Approximate values: calculated results with some random noise added.

We consider the AlN/GaN(0001) heterojunction with an interfacial Cl interstitial (sheet concentration of 2.85×10¹⁴ atoms/cm²), for which the approximate DFT (r2SCAN) impurity segregation energy (interface minus bulk AlN) is about -0.49 eV.
Turning to In$_{0.25}$Ga$_{0.75}$As on (001) GaAs with Sb substitution for As at the interface (sheet concentration of 1.56×10¹⁴ atoms/cm²), the approximate hybrid DFT (HSE06) impurity segregation energy (interface minus bulk In$_{0.25}$Ga$_{0.75}$As) amounts to 0.00 eV.
For reference, the approximate DFT (r2SCAN) impurity segregation energy (interface minus bulk In$_{0.25}$Ga$_{0.75}$N) for As in place of N at the interface of In0.25Ga0.75N on GaN(0001) (0.71×10¹⁴ per cm²) is 0.0 eV.
The approximate DFT (r2SCAN) result for the impurity segregation energy (interface minus bulk InP) of Mn in place of Al or In at the interface of In0.5Al0.5As on InP(001) (1.43×10¹⁴ per cm²) is -0.03 eV.
Method: approximate hybrid DFT (HSE06); property: segregation energy relative to bulk silicon; structure: Ga_Ge or Ga_Si at the Si$_{0.5}$Ge$_{0.5}$/Si(001) interface (sheet concentration of 1.69×10¹⁴ atoms/cm²) (remark: the alloy is an ordered stand-in); value: about -0.31 eV.
For interfacial Sn occupying Ga or In lattice sites in the In$_{0.25}$Ga$_{0.75}$As/GaAs(001) heterostructure (sheet concentration of 0.78×10¹⁴ atoms/cm²), we find the approximate DFT (r2SCAN) impurity segregation energy (interface minus bulk In$_{0.25}$Ga$_{0.75}$As) to be 0.07 eV.
